Machine-learning estimates, not calculations

Re(0001) (P6_3/mmc)/PdAs2(111) (Pa-3) junction by surrogate r²SCAN+rVV10 => work of separation per unit area 3.36 J/m^2
VB(010) (Cmcm)/Cu(110) (Fm-3m) junction by surrogate r²SCAN+rVV10 => work of separation per unit area 4.02 J/m^2
TaB2(10-11) (P6/mmm)/CoGa(110) (Pm-3m) junction by surrogate r²SCAN+rVV10 => work of separation per unit area 3.09 J/m^2
Ni(111) on Ni2B(101) (CuAl2 structure) by surrogate r²SCAN+rVV10 (remark: this method has passed no lab check, and failed one on pairs that react) => interface separation energy 4.22 J/m^2
I4/mmm Dy2O2Te(103) on F-43m InP(110) by surrogate r²SCAN+rVV10 => work of separation per unit area 0.73 J/m^2
Fm-3m Cu(111) on Pm-3m TbZn(111) by surrogate r²SCAN+rVV10 => work of separation per unit area 2.71 J/m^2
TaNi3(001) (Pmmn)/PbTiO3(100) (P4mm) junction by surrogate r²SCAN+rVV10 (remark: this method failed a lab check: work of separation) => work of separation per unit area 1.86 J/m^2
WTe2(001) (Pmn2_1)/BiTaO4(010) (Pnna) junction by surrogate r²SCAN+rVV10 (remark: this method failed a lab check: work of separation) => work of separation per unit area 0.23 J/m^2
TaN(10-11) (P-62m)/Bi2O3(010) (P2_1/c) junction by surrogate r²SCAN+rVV10 (remark: this method failed a lab check: work of separation) => work of separation per unit area 1.37 J/m^2
Co2B(110) (I4/mcm)/RbHoSe2(0001) (R-3m) junction by surrogate r²SCAN+rVV10 (remark: this method failed a lab check: work of separation) => work of separation per unit area 0.46 J/m^2
Ru(0001) coating on Sn-terminated CaSnO3(010) by surrogate r²SCAN+rVV10 (remark: this method failed a lab check: a work of adhesion's change between two substrates) => interface separation energy 2.34 J/m^2
TaN(11-20) (P-6m2)/Fe(110) (Im-3m) junction by surrogate r²SCAN+rVV10 => work of separation per unit area 3.75 J/m^2
NbSb2(20-1) (C2/m)/TiB(001) (Pnma) junction by surrogate r²SCAN+rVV10 => work of separation per unit area 2.83 J/m^2
MgCu2(100) (Fd-3m)/HoS(100) (Fm-3m) junction by surrogate r²SCAN+rVV10 => work of separation per unit area 1.5 J/m^2
Ra(110) (Im-3m)/PtSn2(110) (Fm-3m) junction by surrogate r²SCAN+rVV10 => work of separation per unit area 1.55 J/m^2
ThNi2(0001) (P6/mmm)/HoN(100) (Fm-3m) junction by surrogate r²SCAN+rVV10 (remark: this method failed a lab check: work of separation) => work of separation per unit area 2.37 J/m^2
TaSi2(10-11) (P6_422)/Sc3InN(110) (Pm-3m) junction by surrogate r²SCAN+rVV10 => work of separation per unit area 2.71 J/m^2
Ti6O(0001) (P-31c)/TaP(101) (I4_1md) junction by surrogate r²SCAN+rVV10 => work of separation per unit area 4.71 J/m^2
NdZn(100) (Pm-3m)/Cu(100) (Fm-3m) junction by surrogate r²SCAN+rVV10 => work of separation per unit area 2.92 J/m^2
NiSi(001) (Pnma)/MoGe2(101) (Pnma) junction by surrogate r²SCAN+rVV10 => work of separation per unit area 3.29 J/m^2
P63mc MoN(11-20) on Cm ScAl3N4(010) [wurtzite (11-20)] by surrogate r²SCAN+rVV10 (remark: this method failed a lab check: work of separation) => work of separation per unit area 2.84 J/m^2
Co2FeAl(110) (Fm-3m)/Tc(10-11) (P6_3/mmc) junction by surrogate r²SCAN+rVV10 => work of separation per unit area 5.21 J/m^2
ZrTe2(0001) (P-3m1)/Pd3Sn(100) (Pm-3m) junction by surrogate r²SCAN+rVV10 => work of separation per unit area 1.57 J/m^2
LaSb(100) (Fm-3m)/Ta5B6(010) (Cmmm) junction by surrogate r²SCAN+rVV10 => work of separation per unit area 2.3 J/m^2
ZrSi(010) (Cmcm)/LaPt2(100) (Fd-3m) junction by surrogate r²SCAN+rVV10 => work of separation per unit area 3.32 J/m^2
InTaO4(110) (P2/c)/HfO2(110) (Pca2_1) junction by surrogate r²SCAN+rVV10 => work of separation per unit area 3.5 J/m^2
Cr(110) coating on VSi2(0001) by surrogate r²SCAN+rVV10 (remark: this method has passed no lab check, and failed one on pairs that react) => interface separation energy 4.71 J/m^2
P42/mnm MgF2(101) on P-31m PbSb2O6(11-20) by surrogate r²SCAN+rVV10 => work of separation per unit area 0.84 J/m^2
P63/mcm Ti5Si3(10-11) on P63/mmc PdTe(0001) by surrogate r²SCAN+rVV10 => work of separation per unit area 3.71 J/m^2
Fm-3m Rh(100) on Fm-3m Tl2PtCl6(100) by surrogate r²SCAN+rVV10 (remark: this method failed a lab check: work of separation) => work of separation per unit area 0.97 J/m^2
CuInSe2(110) (I-42d)/AlGaAs2(112) (P-4m2) [zincblende (110)] junction by surrogate r²SCAN+rVV10 => work of separation per unit area 1.44 J/m^2
ScSb(100) (Fm-3m)/YMg(110) (Pm-3m) junction by surrogate r²SCAN+rVV10 => work of separation per unit area 1.63 J/m^2